Approximate values: calculated results with some random noise added.

[approximate r²SCAN+rVV10 with HSE06 band edges] The Schottky barrier height for electrons for ML SnSe in contact with Pd (110) (remark: the sheet didn't stay whole; this method failed a lab check: a barrier's change between two contacts, against spectra) is about 0.47 eV.
At the approximate r²SCAN+rVV10 with HSE06 band edges level, the Schottky barrier height for electrons for Pd (111) on top of BaWO<sub>4</sub> (101) is 3.07 eV.
In this work, the Schottky barrier height for electrons for Pb on top of ZnO (000-1) (remark: this method failed its lab check) at the approximate r²SCAN with HSE06 band edges level is about 0.10 eV.
Density functional theory with approximate r²SCAN+rVV10 with HSE06 band edges puts the Schottky barrier height for electrons for a film of AlB2-type YSi<sub>2</sub> (10-11) on LaFeO<sub>3</sub> (100) (remark: this method failed a lab check: a barrier's change between two metals on one substrate) at 1.44 eV.
Using approximate r²SCAN+rVV10 with HSE06 band edges, we find that the Schottky barrier height for electrons for a film of ErAs (100) on rhombohedral MoS<sub>2</sub> (0001) (remark: this method failed a lab check: a barrier's change between two metals on one substrate; 4f levels left out) is about 0.1 eV.
Going by approximate r²SCAN+rVV10 with HSE06 band edges, the Schottky barrier height for electrons for a film of TaS<sub>2</sub> (0001) on Mg<sub>2</sub>Ge (111) (remark: this method failed a lab check: a barrier's change between two metals on one substrate) should be about 0.10 eV.
With approximate r²SCAN with HSE06 band edges, the Schottky barrier height for electrons for NbC on GaN(000-1) (remark: this method failed its lab check) is 0.69 eV.
Using approximate r²SCAN with HSE06 band edges, we find that the Schottky barrier height for electrons for HfGa<sub>3</sub> on top of AlGaN<sub>2</sub> (10-10) (remark: this method failed its lab check) is 1.3 eV.
